Estimates from a network trained on simulations for known or invented materials (not first-principles results):

We ran ML-r²SCAN+rVV10 with HSE06 band edges on a vanadium substitutional on thulium in rhombohedral CsS2Tm [R-3m, rhombohedral] (remark: further charges may be stable; 4f levels left out) and found that its (0/-) level's depth below the conduction band minimum is 0.97 eV.